Hf4Sc3S3N4 (R-3m, rhombohedral) was studied in ML-PBEsol, where its modulus of elasticity in shear equals 120 GPa.

The (100) surface of Y2NiO4 (Cmce) was studied in ML-r2SCAN+U, where its IP equals 5.6 eV.

crystalline MoAlC2 on amorphous ZrO2 with 7 O/nm² between them was studied in ML-r²SCAN (remark: a learned potential made the glass), where its rigid work of separation equals 3.3 J/m^2.

Within ML-r2SCAN+rVV10, the Al2BiSe4 (100) surface (P4/nnc, tetragonal) is found to have an IP of 6.3 eV.

Within ML-r2SCAN+rVV10, a neutral In vacancy in In2Cu4Hg2Te6AsS (P1) (In-rich) is found to have a formation enthalpy of 2.2 eV.

K2NiF4-type Ba2ZrS4 (101) on a tetragonal ZnSnP2 (110) substrate was studied in ML-r2SCAN+rVV10 with HSE06 band edges, where its valence-band edge of Ba2ZrS4 above that of ZnSnP2 equals -0.9 eV.

The tellurium vacancy in ordered Mg0.5Cd0.5Te (I-42d, tetragonal) (at the chemical potential limit most favorable to the defect) was studied in ML-r2SCAN+rVV10 with HSE06 band edges (remark: further charges may be stable), where its formation energy for E_F in the middle of the band gap equals 2.1 eV.

Within ML-r²SCAN, TaTi2ScC4 (R-3m, rhombohedral) is found to have a bulk modulus K of 249 GPa.

Within ML-r²SCAN, the NbInO3 (001) surface (P4mm, tetragonal) is found to have a surface formation energy of 0.2 J/m^2.

Within ML-r²SCAN, amorphous Si60Ca31B9 oxide (remark: a learned potential made the glass) is found to have a static dielectric constant of 6.7.

Within ML-LDA, the Ta7Zr3MgN10 (001) surface (Cmmm, orthorhombic) is found to have a surface formation energy of 2.1 J/m^2.

Within ML-r2SCAN+rVV10, β-gallia-type Ga2O3 (010) covered by Mg (0001) (remark: this method failed a lab check) is found to have a work of separation W_sep of 2.4 J/m^2.

Within ML-r2SCAN+U, Cd14OsS7O11 (Pna21) is found to have a formation energy of -1.0 eV/atom.

single-layer MoSe2 contacted by TaN (110) was studied in ML-r2SCAN+rVV10, where its unrelaxed W_sep equals 1.4 J/m^2.

Within ML-r²SCAN, Sn2Ge2TeSe (P4/nmm) is found to have a ħω_p (r²SCAN) of 2.5 eV.

Within ML-r²SCAN, the Be7Sc21Zr3B35C (11-20) surface (P-62m, hexagonal) is found to have a work function φ of 3.4 eV.